Estimates, from a fitted model

ML-estimated band-gap energy [electron-volts]
Ca₂HfSiO₆ is 6.14
MoS1.75Se0.25 is 1.82
Cd0.99Ni0.01S is 2.47
K₃ZnF₅ is 8.23
NaGdTiO4 (Pnma) is 4.04
La₄Si₃S₆O₆ is 4.22
Ge₀.₉₁₄N₀.₀₈₆ is 0.64
Na₃P₅O₁₄ is 7.18
Sr₂FeCu₂(SeO)₂ (I4/mmm) is 1.57
Cd₃PS₄Cl is 2.79
NaAg₃Se₂ (Fd3̄m) is 0.99
KLaZnSe2.85S0.15 is 2.65
YbAg(AsS3)2 is 1.50
K₂Yb₂Ti₃O₁₀ is 3.33
Sr(AuSe)₂ is 1.84
As₀.₄P₁.₆Cu₃O₈ is 2.78